Machine-learning estimates for materials that may not exist (not first-principles results)

Cd5OS4 (space group I-4m2), Cd vacancy / ML-HSE06 (remark: further charges may be stable) / (0/−) acceptor level above the valence band: 1.3 eV
AgMnS2 (space group Pm) / ML-r²SCAN / incompressibility: 56 GPa
Cu2CdSiTe2Se2 (space group Fmm2), fluorine atom occupying a selenium lattice site (F(Se)) / ML-HSE06 (remark: further charges may be stable) / (+/0) donor level above the valence band: 1.2 eV
lutetium oxide chloride (LuOCl) (space group P3m1), interstitial chlorine (Cl(i)) / ML-r2SCAN+rVV10 with HSE06 band edges (remark: further charges may be stable) / (0/−) acceptor level above the valence band: 2.1 eV